ML estimates (not simulated directly):

formula & space group & system & functional & result \\
\hline
Ca2NF & No. 166 & - & ML-HSE06 & electronic contribution to the dielectric constant 3.84 \\
CdGaAlTe4 & I-4 & neutral Te vacancy, Te-rich & ML-r2SCAN & defect formation enthalpy ΔHf 2.50 eV \\